{"compound": "W(110)/zircon-structured YVO₄(100)", "method": "ML-r2SCAN+rVV10", "remark": "this method failed a lab check", "Young–Dupré contact angle [°]": 130}
{"compound": "RbZn13", "space_group": "Fm-3c", "method": "ML-r2SCAN", "interband imaginary permittivity ε″ at 1.25 eV": 63}
{"compound": "Ca₂LaAlS₅", "space_group": "Cmc2₁", "method": "ML-r2SCAN + spin-orbit coupling", "bandgap (r2SCAN, SOC included) [eV]": 2.44}
{"compound": "B₃O₃N", "space_group": "P6₃/mmc", "method": "ML-r2SCAN", "birefringence δ": 0.274}
{"compound": "MgPd₅", "space_group": "C2/m", "method": "ML-r2SCAN+rVV10", "Young modulus [GPa]": 145}
{"compound": "La₂Ga₂O₇", "space_group": "I4̄", "method": "ML-r2SCAN+U", "mdh* [m_e]": 10.5}
{"compound": "Li₂BaPbO₄", "space_group": "I4̄2m", "method": "ML-r2SCAN shifted to the HSE06 gap", "estimated blueshift of the absorption onset from the bandgap [eV]": 0.042}
{"compound": "La3YTe6", "space_group": "Pnnm", "method": "ML-r2SCAN, of the electrons alone, at long wavelengths", "birefringence δ": 0.092}